## Ge0.17Si0.2Sb0.21Te0.29Se0.13 glass
ML-hybrid DFT (HSE06) results
remark: a learned potential made the glass
estimated gap without tail states: 1.47 eV

## Si0.89Y0.08Sc0.03O1.94 glass
ML-hybrid DFT (HSE06) results
remark: a learned potential made the glass
estimated gap with tail states: 6.14 eV

## amorphous Ge46Si10Se29Te15
ML-hybrid DFT (HSE06) results
remark: a learned potential made the glass
estimated gap without tail states: 1.57 eV

## Al0.48Y0.34Sc0.12Si0.06O1.53 glass
ML-hybrid DFT (HSE06) results
remark: a learned potential made the glass
estimated gap with tail states: 5.33 eV

## silicon yttrium aluminum oxynitride glass (Y/(Si+Y+Al) = 0.16, Al/(Si+Y+Al) = 0.11, N/(N+O) = 0.29)
ML-DFT (r2SCAN) results
remark: a learned potential made the glass
estimated gap with tail states: 3.66 eV

## Ge0.13As0.25Sb0.14Te0.42Se0.06 glass
ML-r2SCAN+D3 results
remark: a learned potential made the glass
estimated gap without tail states: 1.07 eV

## Ge0.04Si0.07Sb0.02Te0.87 glass
ML-hybrid DFT (HSE06) results
remark: a learned potential made the glass
estimated gap without tail states: 1.24 eV

## Ge0.05As0.11Se0.84 glass
ML-r2SCAN+D3 results
remark: a learned potential made the glass
estimated gap without tail states: 1.65 eV

## amorphous Se56Ti44 oxynitride with 27% N
ML-DFT (r2SCAN) results
remark: a learned potential made the glass
estimated gap with tail states: 1.94 eV

## amorphous Sb23Si12Se21Te44
ML-r2SCAN+D3 results
remark: a learned potential made the glass
estimated gap without tail states: 1.32 eV

## silicon aluminum scandium oxynitride glass (Al/(Si+Al+Sc) = 0.22, Sc/(Si+Al+Sc) = 0.08, N/(N+O) = 0.22)
ML-hybrid DFT (HSE06) results
remark: a learned potential made the glass
estimated gap with tail states: 4.53 eV

## Si0.39Al0.34Mg0.27O1.56 glass
ML-hybrid DFT (HSE06) results
remark: a learned potential made the glass
estimated gap with tail states: 5.37 eV